orthorhombic Ag₃CuMg₄Y₈ in No. 17; ML-r²SCAN; unscreened plasma frequency 2.19 eV
orthorhombic Ni₄Y₃ in No. 71; ML-r²SCAN; unscreened plasma frequency 3.18 eV
monoclinic Co₂Cu₆Ga₃Pt₄Ti₆Zn₃ in No. 6; ML-r²SCAN; unscreened plasma frequency 2.08 eV
La6Mg23Sb in Pnnm; ML-r²SCAN; unscreened plasma frequency 1.96 eV
Sc6SnTe5 in Cmmm; ML-r²SCAN; unscreened plasma frequency 3.82 eV
tetragonal AlIn₄Te₁₅ in No. 123; ML-r²SCAN; unscreened plasma frequency 3.96 eV
Ba3Zn5PdN in I4mm; ML-r²SCAN; unscreened plasma frequency 2.85 eV
filled skutterudite Co₄P₁₂Yb; ML-r²SCAN; unscreened plasma frequency 1.88 eV
hexagonal B₈Nb₃V in No. 191; ML-r²SCAN; unscreened plasma frequency 6.46 eV
tetragonal HfIn₂Mg in No. 123; ML-r²SCAN; unscreened plasma frequency 5.12 eV
Cu3Ti4Ga in R-3m; ML-r²SCAN; unscreened plasma frequency 2.64 eV
tetragonal Al₂Co₉Ta in No. 123; ML-r²SCAN; unscreened plasma frequency 3.48 eV
tetragonal Pd₉TeV₂ in No. 123; ML-r²SCAN; unscreened plasma frequency 2.68 eV
tetragonal Mo₂TaV₅ in No. 139; ML-r²SCAN; unscreened plasma frequency 6.54 eV
tetragonal Ag₂InSn in No. 136; ML-r²SCAN; unscreened plasma frequency 6.50 eV
AgP2 in P4/nmm; ML-r²SCAN+rVV10; unscreened plasma frequency 4.12 eV